compound  space group  functional  remark  estimated band gap [eV]
InGa3S5  P-1  ML-HSEsol  -  2.84
LiYAs2O7  C2  ML-DD-RSH-CAM with spin-orbit coupling  -  8.38
elpasolite Cs2LiTmCl6  -  ML-HSE06  4f levels left out  6.71
beta′-LiZr2(PO4)3  -  ML-HSE06  -  6.40
Rb2LiF5  P4/mmm  ML-HSE06  -  3.31
C4H20Cl4CoGa2O4  P-1  ML-HSE06  -  4.84
Mg3Se2F6  Pc  ML-HSE06  -  1.77
Gd2Zr3ZnSe2O8  I4/mmm  ML-HSE06  -  2.11
Y11Ir5O28  P1  ML-HSE06  -  1.00
RaScCuSe2S  P1  ML-G0W0 with spin-orbit coupling  -  1.73
HfP2O7  P21  ML-HSE06  -  7.35
CuCrHfS4  P2/m  ML-evGW0  -  1.07
KMnP4O12  C2/m  ML-HSE06  -  3.46
Na6MgGe8  Fmm2  ML-HSE06  -  1.30
C4H10ClF2N  P21/c  ML-HSE06  -  7.34
H2PbBr2F4  C2/c  ML-HSE06  -  2.46
Rb2Ho8Si2Se15  P3  ML-HSE06  4f levels left out  1.79
Li3Ta2Tl3S8  I-43m  ML-HSE06  -  3.51
CaSnS3  Pnma  ML-HSE06  -  1.62
SrGaPo2  R-3m  ML-HSE06  -  0.00
CdBCN3  P63/m  ML-HSE06  -  3.56
Tl2Nb3S6  C2/m  ML-HSE06  -  0.00
TlCu2Br3  Cmcm  ML-HSE06  -  3.10
Ba3CaS4  Cmmm  ML-HSE06  -  2.99
Mn5Y3O12  P6/mmm  ML-HSE06  -  2.56
Al2CrF9  P-3m1  ML-GW (G0W0@r2SCAN)  -  7.57
Mn2(TeO3)N2  P21/m  ML-HSE06  -  1.86
Ti3SnF10  Pbcn  ML-HSE06  -  2.27
Mg7SnTe8  F-43m  ML-HSE06  -  1.57
C38Li8F20Mo2Ag2O8  P-1  ML-HSE06  -  1.96
Ac3As3SeS2  P31m  ML-HSE06  -  0.68
Li23CuP8O32  Cm  ML-HSE06  -  4.46